Estimated by a model fitted to DFT

GaAs, chromium at an interstitial site adjacent to nickel at an interstitial site
functional: ML-predicted hybrid DFT (HSE06)
remark: shallow levels aren't counted
(1+/2+) defect level below the bottom of the conduction band: 1.21 eV